F7RhS (P23) by ML-r2SCAN+rVV10 -> formation energy from the elements -1.8 eV/atom